Machine-learning estimates, not calculations

Q: What does estimated r2SCAN+rVV10 give for PrH2(110)/Au(100)?
A: The work of interfacial separation is 2.18 J/m².

Q: What does estimated r2SCAN+rVV10 give for R-3m LaCuO2(11-20) on P63/mmc SrAgP(10-12)?
A: The work of interfacial separation is 0.94 J/m².

Task: estimate the estimated r2SCAN+rVV10 result for BaAg2(011)/ZrB2(10-11).
Answer: work of interfacial separation 1.79 J/m²

Task: estimate the estimated r2SCAN+rVV10 result for C2/m Gd3BiO3(100) on Pm-3m KTaO3(110).
Answer: work of interfacial separation 1.79 J/m²

Task: estimate the estimated r2SCAN+rVV10 result for Ni3Si(100)/Ge4As2Te7(0001) (remark: this method failed a lab check: work of separation).
Answer: work of interfacial separation 2.23 J/m²

Q: What does estimated r2SCAN+rVV10 give for Co2Si(001)/monoclinic MoO2(100)?
A: The work of interfacial separation is 1.95 J/m².

Task: estimate the estimated r2SCAN+rVV10 result for RuB2(100)/TiRe(100).
Answer: work of interfacial separation 4.99 J/m²

Task: estimate the estimated r2SCAN+rVV10 result for InTaO4(110)/HfSiO4(101).
Answer: work of interfacial separation 1.37 J/m²

Q: What does estimated r2SCAN+rVV10 give for NdCd(111)/BeO(0001)A (remark: this method failed a lab check: work of separation)?
A: The work of interfacial separation is 2.22 J/m².

Q: What does estimated r2SCAN+rVV10 give for δ-NbN(100)/Ba2ZrO4(001) (remark: this method failed a lab check: work of separation)?
A: The work of interfacial separation is 0.69 J/m².

Q: What does estimated r2SCAN+rVV10 give for Cu3Au(111)/tetragonal ZrO2(100) (remark: this method failed a lab check: work of separation)?
A: The work of interfacial separation is 1.03 J/m².

Task: estimate the estimated r2SCAN+rVV10 result for K2PtS2(001)/KI(100).
Answer: work of interfacial separation 0.31 J/m²

Task: estimate the estimated r2SCAN+rVV10 result for TaN(11-20) (P-62m)/HoS(100).
Answer: work of interfacial separation 1.9 J/m²

Q: What does estimated r2SCAN+rVV10 give for Ti5Si4(001)/Tl2PtCl6(100) (remark: this method failed a lab check: work of separation)?
A: The work of interfacial separation is 1.87 J/m².

Task: estimate the estimated r2SCAN+rVV10 result for ZrSi2(010)/Sr2Ru3O10(10-1).
Answer: work of interfacial separation 4.77 J/m²

Q: What does estimated r2SCAN+rVV10 give for CuSe2(010)/TcP3(100) (remark: this method failed a lab check: work of separation)?
A: The work of interfacial separation is 1.42 J/m².

Q: What does estimated r2SCAN+rVV10 give for a Ga(010) coating on Zr-terminated SrZrO3(101) (orthorhombic perovskite type) (remark: this method failed a lab check: a work of adhesion's change between two substrates)?
A: The work of separation (WoS) is 0.81 J/m².

Task: estimate the estimated r2SCAN+rVV10 result for Rh(110)/PtIn2(110).
Answer: work of interfacial separation 3.45 J/m²

Q: What does estimated r2SCAN+rVV10 give for a Ga(010) coating on GeO2(101) (rutile structure) (remark: this method failed a lab check: a work of adhesion's change between two substrates)?
A: The work of separation (WoS) is 1.74 J/m².

Q: What does estimated r2SCAN+rVV10 give for Fm-3m Co2MnGa(110) on I4/mmm Bi2O2Se(103) (remark: this method failed a lab check: work of separation)?
A: The work of interfacial separation is 1.49 J/m².

Q: What does estimated r2SCAN+rVV10 give for LaZn(110)/FeCo(110)?
A: The work of interfacial separation is 3.11 J/m².

Q: What does estimated r2SCAN+rVV10 give for Fm-3m Cs2TeCl6(110) on R-3m RbErO2(10-14)?
A: The work of interfacial separation is 0.41 J/m².

Q: What does estimated r2SCAN+rVV10 give for bcc W(100)/MgV2O6(001) (remark: this method failed a lab check: work of separation)?
A: The work of interfacial separation is 2.84 J/m².

Task: estimate the estimated r2SCAN+rVV10 result for Rb2S3(010)/CaWO4(001).
Answer: work of interfacial separation 0.52 J/m²